Approximate values from a learned model for possibly hypothetical materials (not first-principles results)

an ML model of the study of a defect (r2SCAN, against HSE06's band edges) predicts that interstitial H (H_{i}) in AgInSe2 [I-42d] (remark: further charges may be stable) has a mid-gap defect formation energy in the most favourable chemical-potential limit of 1.19 eV.

ML-r2SCAN with HSE06 band edges predicts that Te-site Sb (Sb_{Te}) in BaGeTeO6 [P312] (in the growth that favours it most) (remark: further charges may be stable) has a formation energy (E_F = E_g/2) of 0.96 eV.

an ML model of the study of a defect (r2SCAN+rVV10, against HSE06's band edges) predicts that interstitial H (H_{i}) in PbSnTe2 [P4/mmm] (remark: further charges may be stable) has a mid-gap defect formation energy in the most favourable chemical-potential limit of 1.61 eV.

an ML model of the study of a defect (r2SCAN+rVV10, against HSE06's band edges) gives interstitial H (H_{i}) in Cu2HgAl2Te5 [C2221] (remark: further charges may be stable) a mid-gap defect formation energy in the most favourable chemical-potential limit of 1.52 eV.